Approximate values from a learned model for possibly hypothetical materials (not calculations):

* NASICON-type Zr₂Na₄Si₃O₁₂: ML-PBEsol+U ε∞ 3.1
* CaAu₂S₄O₁₆ in #70: ML-HSE06 ε∞ 2.9
* SnAsTe in Pnna: ML-r²SCAN and r²SCAN+rVV10 ε∞ 12
* Y2Sb2TeSe7 in Pc: ML-r²SCAN and r²SCAN+rVV10 ε∞ 11
* GaAuSiO₅ in #12: ML-r2SCAN ε∞ (r2SCAN) 3.9
* C₁₀H₁₄N₈NiO₂ in #12: ML-r2SCAN ε∞ (r2SCAN) 2.7
* PbHg2S2I2 in P4/mbm: ML-r²SCAN and r²SCAN+rVV10 ε∞ 7.0
* ReSiB₃As₄ in #156: ML-HSEsol ε∞ 12
* Mn₅Ca₂Ba₇O₂₀ in #5: ML-HSE06 ε∞ 4.3
* Gd3InO6 in R-3: ML-HSE06 ε∞ 3.8
* ZrLi₂TeO₆ in #146: ML-r2SCAN ε∞ 4.0
* LuMoO4 in P-1: ML-r²SCAN0 ε∞ 4.6
* TaLuZn₂O₆ in #55: ML-r2SCAN ε∞ (r2SCAN) 4.4
* ZnSr₃P₂F₁₈ in #146: ML-HSE06 ε∞ 2.0
* Y2Sc2Te4SO in Cc: ML-r²SCAN and r²SCAN+rVV10 ε∞ 9
* Zn₂Ti₅Ca₃O₁₅ in #121: ML-r2SCAN ε∞ (r2SCAN) 4.8
* CuSO₄ in #7: ML-HSE06 ε∞ 2.9
* MoOF₄ in #14: ML-r²SCAN and r²SCAN+rVV10 ε∞ 2.5
* WTa₂AlLiO₁₀ in #113: ML-r²SCANh ε∞ 4.3
* ZrBeZnSiN₄ in #121: ML-r2SCAN ε∞ 5.8
* rock-salt CaPo: ML-r²SCAN and r²SCAN+rVV10 ε∞ 6.9
* Ni₂Cu₂SrBaF₁₂ in #5: ML-r²SCAN+U and HSE06 ε∞ 2.3
* C₃₄H₃₅N₃O₂ in #1: ML-HSE06, on the structure from r²SCAN ε∞ 2.7
* Rb₂Te₃ in #36: ML-HSE06 ε∞ 7.3